Estimates, from a fitted model

Columns: ML-estimated bandgap [eV]; ML-estimated total thermal conductivity [W/(m K)]
TlTe0.99S0.01 (I4/mcm): 0.32 0.41
TaGe0.15NO0.85: 2.1 4.8
Cs4In2O5: 3.1 1.1
Mg0.02Hg0.98Te: 0.14 1.4
Dy0.75Sm2.25GaS6: 2.3 1.2
DyBiTeSe2: 0.34 0.76
Cd0.05Co0.95Ta2O6: 3.2 3.2
RuS1.91O0.05: 1.4 16
Zr0.97Se1.8S0.2: 1.1 4.1
K2Mn2O5 (P-1): 1.6 2.8
B0.75O0.25: 3.0 45
GaFe2As3O12: 2.7 4.1
YbScAs2O8: 4.1 5.3
AlTe2Tl: 1.3 0.61
CuCe(PS3)2: 2.1 1.6
Ba3Li6Ta2O11 (Pmma): 4.5 1.6